Estimates, from a fitted model

ML-estimated Young's modulus [GPa]
Er₀.₆₆₇Yb₀.₆₅₃₇Li₀.₀₁₃₃Lu₀.₆₆₇Si₂O₇ | 192
Ti0.17Ta0.316Nb0.474Cr0.04C (space group Fm-3m) | 494
FeIn4 | 96
CaMn₁₁ intermetallic | 151
ErGa₆Sn₆ intermetallic | 81
tantalum niobium carbide (Ta₀.₈Nb₀.₂C) | 506
Li₄Zr₃Ag₂Ge₂B₆ | 197
Nb0.05Ta0.95 | 180
niobium silicide (Nb₂.₇Si₁.₃) | 295
Au₀.₉₇Ag₀.₀₃ intermetallic | 78
Sc2Ge2Se7 | 49.5
TiHg₂ intermetallic (space group P6₃/mmc) | 94
potassium barium molybdenum oxide (K₆Ba₂Mo₅O₂₀) | 43.2
Sn₀.₈Co₆.₁₇Ni₀.₁₅W₀.₈₈ intermetallic | 229
Nb₀.₇₅Ta₀.₂₅O₀.₈₉N | 330
La₂Cu₆Ge₄S₁₅ | 69